orthorhombic Ti3AuN (Cmcm, #63) was studied in ML-r2SCAN meta-GGA, where its elastic shear modulus equals 88 GPa. Within ML-r2SCAN meta-GGA, glassy Zn$_{17.3}$In$_{12.3}$Ge$_{11.5}$O$_{58.8}$ (remark: a learned potential made the glass) is found to have a dielectric constant κ (static) of 12.7.